| formula | symmetry | case | functional | surface energy σ [J/m2] |
|---|---|---|---|---|
| Nb6P2N | C2/m | (10-1) surface | ML-GGA-PBEsol | 2.38 |
| NiTi₁₁O₂₄ | C2/m | (100) facet | ML-r²SCAN+U | 0.96 |
| PdAgAuBi | F4̄3m | (111) facet | ML-r²SCAN | 0.68 |
| Ni₂Hg | Pnma | (101) facet | ML-GGA-PBEsol | 1.14 |
| CaPd₂Ga₂ | P4/nmm | (001) facet | ML-r²SCAN | 1.10 |
| Na2Cd5O5 | P3m1 | (0001) surface | ML-r²SCAN | 0.49 |
| HfMnC | P4/mmm | (001) facet | ML-r²SCAN | 2.05 |
| KTlO2 | P1 | (-112) surface | ML-r²SCAN | 0.47 |
| Ti₅Ni₇Te₄₂RuAu₁₄ | P3̄1m | (112̄0) facet | ML-optB86b-vdW | 0.47 |
| FrK2F3 | Fm-3m | (110) surface | ML-r²SCAN | 0.26 |
| Y2Zr5N8 | C2/m | (001) surface | ML-GGA-PBEsol | 1.39 |
| Tl₂CuNiF₆ | P4/mmm | (101) facet | ML-r²SCAN+U+rVV10 | 0.61 |
| ZnBeSe₂ | Cm | (010) facet | ML-r²SCAN+rVV10 | 0.58 |
| V3Ni3C2O6 | Pm | (101) surface | ML-r²SCAN | 1.15 |
| W₆SeS₂O₂₁ | P2/c | (001) facet | ML-r²SCAN | 0.13 |
| Hf₃Ta₉W₂N₁₃ | P3 | (101̄1) facet | ML-r²SCAN+rVV10 | 2.95 |